Properties predicted by machine learning for materials that may not exist (not calculations):

bilayer Ru₂CS₂ in the 1T phase by ML-r2SCAN+rVV10 (remark: this method failed a lab check) → work of separation 0.42 J m-2
In₂(CN₂)₃ in R-3c, No. 167 by ML-r2SCAN and r2SCAN+rVV10 → low-frequency dielectric constant 9
O in Ir at 450 K by ML-r2SCAN → Gibbs free energy of grain boundary segregation -1.4 eV
Fm-3m SrS(100) on F-43m GaAs(100) by ML-r2SCAN+rVV10 with HSE06 band edges → valence band offset (SrS relative to GaAs) -2.0 eV
Li3Tl3Hg3Te2S4 in P43212, Tl on S's site by ML-r2SCAN+rVV10 with HSE06 band edges (remark: further charges may be stable) → donor level (+/0) above Ev 1.1 eV
Sb₇Te₆AsSe₆ in P2₁/c, No. 14, (010)-oriented surface, from the bulk band edges by ML-HSE06 → E_vac − E_VBM 5.1 eV
GaAs₀.₁₂₅Sb₀.₈₇₅–GaAs₀.₉₃₇₅Sb₀.₀₆₂₅ heterointerface on a (001) GaAs substrate by ML-HSE06 + spin-orbit coupling (remark: this method failed a lab check) → valence band offset (GaAs₀.₁₂₅Sb₀.₈₇₅ relative to GaAs₀.₉₃₇₅Sb₀.₀₆₂₅) 0.9 eV
NbTe₂/GaSb(110) by ML-r2SCAN → interface energy E_int 0.6 J m-2
AgTaO₃–SrZr₀.₇₅Sn₀.₂₅O₃ heterointerface on a (001) K₀.₅Na₀.₅NbO₃ substrate by an ML model of a dielectric-dependent hybrid + spin-orbit coupling (remark: this method failed a lab check) → valence band offset (AgTaO₃ relative to SrZr₀.₇₅Sn₀.₂₅O₃) 1.1 eV
NiPt2Cu in P4/mmm by ML-PBEsol → electron-phonon resistivity at 300 K 5 micro-ohm cm
TlGe₃Bi₆AuS₁₃ in R3m, No. 160 by ML-r2SCAN and r2SCAN+rVV10 → high-frequency dielectric constant 10
amorphous Sb11Te11Se78 by ML-r2SCAN with HSE06's shift (remark: a learned potential made the glass; this method failed a lab check) → estimated band gap energy by the Tauc method 1.1 eV
a-SiO₂/a-HfO₂ interface with Al–Sc oxide interlayer (cation ratio 75:25) by ML-r2SCAN (remark: a learned potential made the glass; this method failed a lab check; the HfO2 is largely crystalline) → gate threshold voltage shift 0.07 V
Y3IrI3 in P21/m by ML-r2SCAN+rVV10 → Drude plasma energy ħΩ_p 1.4 eV
monolayer α-In2Se3 (octahedral In down) on VSe2 by ML-r2SCAN+rVV10 with HSE06 band edges (remark: this method failed a lab check) → n-type SBH 0.0 eV
Gd₈Rh₅C₁₂ in C2/m, No. 12 by ML-r2SCAN → ΔHf -0.5 eV/atom
Ni (nickel), dilute Nb solute by ML-r2SCAN → solution energy E_sol (elemental solute reference) -0.6 eV
C5H4CaN2O5 in C2/c by ML-r2SCAN+rVV10 → effective mass of a hole (m*h) 8 m0
Ba₈AlAu₂Ga in Cmmm, No. 65 by ML-r2SCAN → Drude plasma energy ħΩ_p 1.7 eV
Ba₃Zr₆Zn₂HgO₁₈ in P4/mmm, No. 123 by ML-HSE06 with spin-orbit coupling where it matters, over all directions → electron effective mass m* 0.5 m0
B1 KF(100) on hexagonal BN(0001) by ML-r2SCAN+rVV10 with HSE06 band edges → valence band offset (KF relative to BN) -1.1 eV
Ag₂CdSiSe₄ in Pmn2₁, No. 31, migration of the Ag interstitial, ion charge: 1, path: the easiest by ML-HSE06 on a learned potential's paths → migration barrier Em 0.2 eV
ordered Sn₀.₇₅Si₀.₂₅Te in R3m, No. 160 by ML-r2SCAN+rVV10 (remark: without LO-TO splitting) → maximum zone-center phonon frequency (no LO-TO splitting) 207 cm^-1
tetragonal CoPt(001)/trigonal BaMg₂As₂(0001) contact by ML-r2SCAN+rVV10 with HSE06 band edges (remark: this method failed a lab check) → n-type SBH 0.4 eV